Compound  Space group  Case  Functional  Remark  Result
V3Ga2Au  P4132  -  ML-r²SCAN+rVV10, quasi-harmonic to first order  -  mean linear thermal expansion at 300 K by r2SCAN 11.3 10⁻⁶/K
SrGa4O7  C2/c  (1 1 0)-oriented surface, from the bulk band edges  ML-DFT (r2SCAN)  -  ionization energy 6.46 eV
SrO (110)/Bi (0001) interface  -  -  ML-r²SCAN+rVV10 with HSE06 band edges  -  electron barrier 1.74 eV
mercury(II) metavanadate  P-31m  one mercury and one vanadium atom with their lattice sites swapped, charge: 0  ML-DFT (r2SCAN)  -  energy to exchange two nearby atoms 2.67 eV
CaRu2SiC  P63mc  -  ML-DFT (r2SCAN)  -  bulk modulus 164 GPa
K10TbYO6F6  Pmm2  -  ML-DFT (r2SCAN)  -  hole mass 3.4 m_e
calcium pyroniobate  P-1  -  ML-DFT (r2SCAN)  -  hole mass 8.5 m_e
CaNi7Zn5  Imm2  -  ML-DFT (r2SCAN)  -  shear modulus 58 GPa
bilayer of InCr2S4Cl  -  -  ML-r²SCAN+rVV10  this method failed a lab check  work of separation 0.326 J/m²
BaCr2P2  I4/mmm  (1 0 0)-oriented surface  an ML model of the study of adsorption in HSE06 (starting from r²SCAN+rVV10's structures)  -  adsorption energy of CO by HSE06 -1.38 eV
ZrPd3 in contact with 6H-SiC (0001)  -  -  ML-r²SCAN with HSE06 band edges  this method failed a lab check  electron barrier 1.35 eV
CdHfS3  Pnma  sulfur vacancy migration, path: the easiest  ML-r²SCAN on a learned potential's paths  -  migration barrier 1.12 eV
NbRh on Ga2AsP(110)  -  -  ML-DFT (r2SCAN)  -  interface energy 0.46 J/m²
amorphous Ge43Sb16Se33Te8  -  -  ML-r²SCAN with HSE06's shift  a learned potential made the glass; this method failed a lab check  predicted Tauc gap 0.52 eV
CuMnI2Cl2  C2  -  ML-r²SCAN+U+rVV10  -  mean electron effective mass 2.42 m_e
TiVIr6  Pm  (0 1 0)-oriented surface  ML-DFT (r2SCAN)  -  work function 4.92 eV
CsErCdSe3  Cmcm  point defect La_Er  ML-hybrid DFT (HSE06)  further charges may be stable; 4f levels left out  transition level above valence band (0/-1) 2.99 eV
Ac4Ge6BAuO20  P21/c  (1 1 -3)-oriented surface  ML-DFT (r2SCAN)  -  ionization energy 5.41 eV
Al5V6Ni3Pd5  I4mm  -  ML-DFT (r2SCAN)  -  plasma frequency 2.37 eV
Ca3Al10Au3  P63/mmc  -  ML-DFT (r2SCAN)  -  predicted band gap 0.00 eV
amorphous S58Ta42 oxide  -  -  ML-r²SCAN+rVV10  a learned potential made the glass  formation energy -2.28 eV/atom
cubic ScSe (100) grown on cubic C (111)  -  -  ML-r²SCAN+rVV10  this method failed a lab check  work of separation 4.15 J/m²
Rb2MgH4  Pnma  -  ML-hybrid DFT (HSE06)  -  predicted band gap 5.12 eV
Ga5Cu6Si15Ge4Ru2  P-31m  -  ML-DFT (r2SCAN)  -  predicted band gap 0.00 eV
P3121 AlPO4(0001) on I-42d CuInS2(103), fit 2  -  -  ML-r²SCAN+rVV10 with HSE06 band edges  -  valence offset (film less substrate) -3.37 eV
TaYO4 deposited on InGaAs2  -  -  ML-r²SCAN with hybrid band edges  a learned potential made the glass; this method failed a lab check  electron barrier 2.52 eV
Ba2SrCaSe4  P2/m  -  ML-hybrid DFT (HSE06)  -  predicted band gap 2.76 eV
Se-Ga glass (48 at.% Ga, balance Se)  -  -  ML-r²SCAN+D3  a learned potential made the glass  formation energy -0.63 eV/atom
Ti4TaPd3  I4/mcm  (1 1 0)-oriented surface  ML-DFT (r2SCAN)  -  work function 4.00 eV
NaPb2AcSe4  I4/mmm  -  ML-r²SCAN+rVV10  -  mean electron effective mass 0.183 m_e
Zn4MnO5  R3m  (11-20)-oriented surface  ML-r²SCAN+U  -  ionization energy 5.22 eV
Ga2WN4  R-3  neutral N vacancy, N-rich  ML-DFT (PBEsol)  -  formation energy 3.00 eV